Surrogate-model predictions

When the tantalum hemicarbide (10-10) (P-3m1)/scandium monogermanide (001) (Cmcm) interface is calculated with ML-r2SCAN+rVV10, the work of separation W_sep is 3.54 J m-2. We ran ML-r2SCAN+rVV10 on the dizirconium silicide (001) (I4/mcm)/tungsten disilicide (001) (I4/mmm) interface and found that its work of separation W_sep is 4.39 J m-2. When P63/mmc Hf2S(10-12) on Fddd InOF(011) is calculated with ML-r2SCAN+rVV10 (remark: this method failed a lab check: work of separation), the work of separation W_sep is 3.24 J m-2. We ran ML-r2SCAN+rVV10 on the titanium hydride (101) (I4/mmm)/scandium trialuminide (100) (Pm-3m) interface and found that its work of separation W_sep is 1.98 J m-2. When the molybdenum monocarbide (10-10) (P-6m2)/InGaSb2 (001) (P-4m2) [zincblende (100)] interface is calculated with ML-r2SCAN+rVV10 (remark: this method failed a lab check: work of separation), the work of separation W_sep is 1.75 J m-2. When the indium (101)/yttrium monosilicide (010) (CrB type) interface is calculated with ML-r2SCAN+rVV10 (remark: this method has passed no lab check, and failed one on pairs that react), the work of separation W_sep is 1.56 J m-2. We ran ML-r2SCAN+rVV10 on the Mg3NF3 (100) (Pm-3m)/gallium antimonide (100) (F-43m) interface and found that its work of separation W_sep is 1.03 J m-2. We ran ML-r2SCAN+rVV10 on the gallium arsenide (111)B (F-43m)/Ag2BaGeS4 (100) (I-42m) interface and found that its work of separation W_sep is 0.62 J m-2. We ran ML-r2SCAN+rVV10 on the titanium monoxide (201) (C2/m)/barium zinc fluoride (010) (Cmc21) interface (remark: this method failed a lab check: work of separation) and found that its work of separation W_sep is 1.09 J m-2. When Pm-3m SrHg(100) on I4/mmm Cs2HgO2(001) is calculated with ML-r2SCAN+rVV10 (remark: this method failed a lab check: work of separation), the work of separation W_sep is 0.32 J m-2. When the tantalum dioxide (100) (P42/mnm)/zirconium monotelluride (10-11) (P-6m2) interface is calculated with ML-r2SCAN+rVV10, the work of separation W_sep is 1.93 J m-2. We ran ML-r2SCAN+rVV10 on the Fe3Al2Si4 (001) (Cmcm)/lead sulfide (111) (Fm-3m) interface (remark: this method failed a lab check: work of separation) and found that its work of separation W_sep is 1.32 J m-2. We ran ML-r2SCAN+rVV10 on the iron monoboride (210) (Pnma)/lanthanum oxyfluoride (001) (P4/nmm) interface (remark: this method failed a lab check: work of separation) and found that its work of separation W_sep is 1.04 J m-2. We ran ML-r2SCAN+rVV10 on P4/nmm Ta2Se(001) on P-421m BaS3(001) (remark: this method failed a lab check: work of separation) and found that its work of separation W_sep is 0.31 J m-2. When the ErMg (110) (Pm-3m)/ScPtSb (110) (F-43m) interface is calculated with ML-r2SCAN+rVV10 (remark: this method failed a lab check: work of separation), the work of separation W_sep is 2.47 J m-2. When the niobium arsenide (001) (I41md)/platinum (100) (Fm-3m) interface is calculated with ML-r2SCAN+rVV10, the work of separation W_sep is 5.26 J m-2.